Estimates, from a fitted model

Columns: ML-estimated Debye temperature [kelvin]; ML-estimated enthalpy of formation [eV per atom]; ML-estimated linear thermal expansion coefficient [10⁻⁶/K]; ML-estimated volume per atom [Å³ per atom]; ML-estimated thermal conductivity κ [W/(m K)]
SmInAg: 230, -0.49, 14.9, 23.8, 12.9
Ho4InIr: 207, -0.65, 11.6, 25.5, 1.06
Dy3Co4Ge13: 334, -0.44, 13.1, 17.04, 14.7
Ir0.3Pt0.7Te2: 203, -0.28, 12.3, 24.2, 14.4
V5SnIr2: 374, -0.40, 8.5, 14.68, 8.1
Ga2Rh: 356, -0.57, 13.3, 15.05, 21.9
TaSe1.1S0.9: 209, -1.05, 10.9, 20.9, 9.4
CaAgTl: 178, -0.35, 22.1, 25.0, 31.3